# ML estimates for materials that may not exist

We ran ML-r²SCAN+rVV10 on a GaSb(110)/AgCd2GaS4(100) stack (remark: this method failed a lab check) and found that its work of interfacial separation is 0.70 J m⁻².